Machine-learning estimates, not calculations

Task: estimate the surrogate r2SCAN+rVV10 result for I4/mmm ZrH2(101) on Pm-3m LaSn3(100).
Answer: work of separation W_sep 1.5 J/m2

Q: What does surrogate r2SCAN+rVV10 give for hexagonal MgB2(10-10) on top of cubic ErMg(111)?
A: The work of separation W_sep is 3.8 J/m2.